Formula	Functional	Remark	n-type barrier height [eV]
Fm-3m NbN(100) on P4/nmm SmSF(001)	ML-r²SCAN+rVV10 with HSE06 band edges	this method failed a lab check; 4f levels left out	-0.28
Fm-3m Cu(111) on F-43m ErNiSb(100)	ML-r²SCAN+rVV10 with HSE06 band edges	this method failed a lab check; 4f levels left out	0.19
P-31c Ti3O(0001) on P-3m1 Sm2O2Se(01-11)	ML-r²SCAN+rVV10 with HSE06 band edges	this method failed a lab check; 4f levels left out	0.50
tetragonal TaP (101)/trigonal HfSe2 (0001) interface	ML-r²SCAN+rVV10 with HSE06 band edges	this method failed a lab check	0.19
Pm-3m ScRh3(111) on Pnma PbBr2(001)	ML-r²SCAN+rVV10 with HSE06 band edges	this method failed a lab check	0.73
cubic HfRu (110)/α-CdP2 (100) interface	ML-r²SCAN+rVV10 with HSE06 band edges	this method failed a lab check	0.87
Fm-3m NbN(100) on Pnma CuSbS2(001)	ML-r²SCAN+rVV10 with HSE06 band edges	this method failed a lab check	0.55
tetragonal MnIr (112)/perovskite GdScO3 (100) interface	ML-r²SCAN+rVV10 with HSE06 band edges	this method failed a lab check; 4f levels left out	3.02
orthorhombic IrGe (101)/SnSe (100) [Pnma] interface	ML-r²SCAN+rVV10 with HSE06 band edges	this method failed a lab check	0.38
tetragonal MnIr (110)/cubic BaO (100) interface, lattice match 2	ML-r²SCAN+rVV10 with HSE06 band edges	this method failed a lab check	0.65
WC-type MoP (10-11)/anti-Ruddlesden–Popper Ca4Bi2O (001) interface	ML-r²SCAN+rVV10 with HSE06 band edges	this method failed a lab check	0.67
hexagonal AuSn (10-11)/orthorhombic Ba2ZnBi2 (010) interface	ML-r²SCAN+rVV10 with HSE06 band edges	this method failed a lab check	0.21
orthorhombic RuB2 (110)/trigonal CaZn2As2 (10-11) interface	ML-r²SCAN+rVV10 with HSE06 band edges	this method failed a lab check	0.85
R-3m Bi(0001) on I4/mmm BaO2(001)	ML-r²SCAN+rVV10 with HSE06 band edges	this method failed a lab check	1.96
Pbcn FeAl3Si2(100) on P63/mmc LiNbO2(0001)	ML-r²SCAN+rVV10 with HSE06 band edges	this method failed a lab check	1.94
tetragonal ZrH2 (101)/cubic MgAl2O4 (110) interface	ML-r²SCAN+rVV10 with HSE06 band edges	this method failed a lab check	2.88